ScTiNbO6 (P4/mmm) by ML-r2SCAN+U => estimated direct gap E$_{g}$^dir 2.78 eV